HfTi2TeAs2S2 [Cmmm] by ML-r²SCAN -> reflectivity (450 nm) 38.5 %